formula  symmetry  system  functional  result
GaCuTlF6  C2, #5  at a temperature of 300 K  ML-r2SCAN  lattice thermal conductivity along [001] 0.63 W m-1 K-1
SnTcReFe4Ge6F37  P2_1, #4  -  ML-r2SCAN+rVV10  site magnetic moment (max.) 3.66 μB
GaInCa2S5  Cmc2_1, #36  -  ML-r2SCAN and r2SCAN+rVV10  refraction index 2.41
Pd2Ni3Co  P-6m2, #187  -  ML-r2SCAN  solar absorptance of an opaque sample 27.0 %
Pt3PdLa4  Pmm2, #25  -  ML-r2SCAN  C44 24.9 GPa
Zn2CuLa2  C2/m, #12  -  ML-r2SCAN  C12 42 GPa
Au5Cu4Mn  P4/mmm, #123  -  ML-r2SCAN  figure of merit ρ0λ 9.9 ×10⁻¹⁶ Ω m²
Ir2Nb2Ag  C2/c, #15  -  ML-r2SCAN  Re εr at 633 nm wavelength 6.6
SnAl2As2  P3, #143  -  ML-r2SCAN+rVV10  in-plane (ab) electron effective mass 0.38 m_0
PdMn3  P4/mmm, #123  -  ML-r2SCAN  Weiss constant θ -1541 K
AuScBaSe3  Cmcm, #63  -  ML-r2SCAN+rVV10 and r2SCAN  absolute infrared intensity of the most intense band 631 km/mol
Y6NiO8  I4/mmm  -  ML-r2SCAN  bulk resistivity times mean free path along the axis where the product is largest 265 ×10⁻¹⁶ Ω m²
InRh5Ti2  Pbam, #55  -  ML-r2SCAN  imaginary dielectric function ε2 (interband only) at 1.25 eV 29.7
CuFe7  R-3m, #166  -  ML-r2SCAN  imaginary dielectric function ε2 (interband only) at 5 eV 5.83
BeMn2AuIr  P4/mmm  -  ML-r2SCAN  imaginary dielectric function ε2 (interband only) at 3 eV 15.5
Cr2Ti6GdSi4B9  I4/mmm, #139  -  ML-r2SCAN  solar absorptance of an opaque sample 46.9 %
CrRa2PO6  Fm-3m, #225  -  ML-r2SCAN+U  energy separation to the next conduction band of the same spin 0.33 eV
Al2Co4NaTe2  P1, #1  -  ML-r2SCAN  Poisson ratio 0.268
YbAgGeO4  Pnma, #62  -  ML-r2SCAN shifted to the HSE06 gap  photon energy at which the direct absorption coefficient reaches 10 μm⁻¹ 4.11 eV
SbAu  P4/nmm  -  ML-r2SCAN  reflectivity for light of wavelength 633 nm 71.6 %
CoGaON  Pca2_1, #29  at a temperature of 300 K  ML-r2SCAN+rVV10  heat capacity at constant volume (Cv) 2.74 MJ/(m³ K)
CoSc2OsO8  Cmmm  at 300 K  ML-r2SCAN+U  lattice thermal conductivity (kL) 9.0 W m-1 K-1
BAlSb2  P4/nbm, #125  at a temperature of 300 K  ML-r2SCAN+rVV10  phonon frequency at which cumulative κ_lat reaches 50% of the total 56.7 cm⁻¹
La5Sc4Ir4  I4/m  -  ML-r2SCAN  solar absorptance of an opaque sample 44.5 %